orthorhombic Hf<sub>3</sub>Ta<sub>3</sub>Si<sub>4</sub> (Amm2, No. 38) was studied in ML-r2SCAN, where its daylight through a 10 nm film equals 22.8 %.
monoclinic Y<sub>7</sub>Ti<sub>6</sub>Rh<sub>3</sub>O<sub>27</sub> (P2<sub>1</sub>/c, No. 14) was studied in ML-r2SCAN with spin–orbit coupling, where its conduction spin splitting equals 0.0 meV.
Within ML-r2SCAN, Sr6Al5P (R-3c) is found to have a highest plasma frequency of 1.35 eV.
Within ML-r2SCAN, HoCo2Si2 (I4/mmm) is found to have a hydrostatic bulk modulus of 161 GPa.
Within ML-r2SCAN, hexagonal Li<sub>4</sub>Pt<sub>9</sub>H<sub>27</sub> (P6/mmm, No. 191) is found to have a colour CIELAB (L*) of 62.3.
Within ML-r2SCAN+rVV10 shifted to the HSE06 gap, monoclinic Rb<sub>5</sub>I<sub>4</sub>H (C2/c, No. 15) is found to have a refractive index at 589 nm of 1.71.
triclinic Ni<sub>6</sub>Mo<sub>2</sub>As<sub>2</sub>O<sub>17</sub> (P-1, No. 2) was studied in ML-r2SCAN+U+rVV10, where its lead of parallel spins over the best other order equals -8 meV per magnetic atom.
cubic ZnAu<sub>2</sub>Ga (Fm-3m, No. 225) was studied in ML-r2SCAN, where its transverse sound speed equals 0.999 km/s.